Within ML-r2SCAN, the H-terminated diamond(001)/PdCoO$_{2}$ interface is found to have an interfacial energy γ of -0.01 J m-2.
The (001) surface of NbSiAs (P4/nmm) was studied in ML-r2SCAN, where its workfunction equals 5.21 eV.
a-Al$_{2}$O$_{3}$–SrO (60 mol% Al$_{2}$O$_{3}$, 40 mol% SrO) was studied in ML-r²SCAN+rVV10 (remark: a learned potential made the glass), where its density equals 3.41 g/cm^3.
Within ML-r2SCAN, the (120) surface plane of orthorhombic RbAg$_{2}$TaS$_{4}$ (#40) is found to have an ionization potential (IP) of 4.98 eV.